K3CuAgSbS5 in Pnn2, #34
functional: ML-r2SCAN
optical dielectric constant calculated with r2SCAN: 5.0

Cs2Pb3 in C2/c, #15
functional: ML-r2SCAN
optical dielectric constant calculated with r2SCAN: 16

Mg2HfSe4 in Cmmm, #65
functional: ML-r2SCAN+rVV10 and PBEsol+U
high-frequency relative permittivity: 7.6

MgAl2SiP4 in I-42m
functional: ML-r2SCAN
optical dielectric constant calculated with r2SCAN: 7.5

ZnMgCr4Te8 in F-43m, #216
functional: ML-HSE06
high-frequency relative permittivity: 11

Zn2SiSe4 in C2/c
functional: ML-r2SCAN
optical dielectric constant calculated with r2SCAN: 6.2

Ca2NdTaO6 in P21/c
functional: ML-HSE06
high-frequency relative permittivity: 3.9

ZnSnAsP in Cc, #9
functional: ML-HSE06
high-frequency relative permittivity: 11

Ba2CaF6 in Immm, #71
functional: ML-HSE06
high-frequency relative permittivity: 2.2

MnTc2O8 in C2/m, #12
functional: ML-r2SCAN+U+rVV10 and HSE06
high-frequency relative permittivity: 4.2

AgAlS2 in Ibam
functional: ML-r2SCAN
optical dielectric constant calculated with r2SCAN: 5.2

CsLuMg4Zn6Te12 in Imm2, #44
functional: ML-r2SCAN
optical dielectric constant calculated with r2SCAN: 6.3

Mo2Se3S in P-6m2, #187
functional: ML-r2SCAN and r2SCAN+rVV10
high-frequency relative permittivity: 13

Ba10Te5Se2S3 in Pmmn
functional: ML-HSE06
high-frequency relative permittivity: 4.9

Cd4Se3S in Pmn2_1, #31
functional: ML-r2SCAN
optical dielectric constant calculated with r2SCAN: 6.1

Sc9Cu2I18N3Cl2 in P1
functional: ML-r2SCAN and HSE06
high-frequency relative permittivity: 4.8